Estimates, from a fitted model

ML-estimated θ_D [K]
Cs4Si9 (P21/m, monoclinic): 200
Pd0.2Rh0.8: 440
Zr0.92Ti0.08C0.87: 680
NbCuSeO: 280
Mn22P: 440
LaGaBe: 340
BaCr2Se4: 230
Y3Cd: 230
LuNaGe: 270
Ta0.9Sc0.1Al3: 520
B3Mo3O2: 610
Nb2Ir: 330
CeB4As12: 330
K5GeAs3: 200
Ge0.81Sn0.19Te: 200
NiGe3As3: 320
K3Zr3Ge2Ag7Te15: 150
Nb0.78Mo0.22B2: 840
Cr2DySr2: 170
Ti2LaGe2: 340
Tb2Ni0.675Ir0.225Si2.94: 400
CdGa3 (Cmmm, orthorhombic): 210
TaNbMnNW: 360
Pr(Sb3Pd)4: 210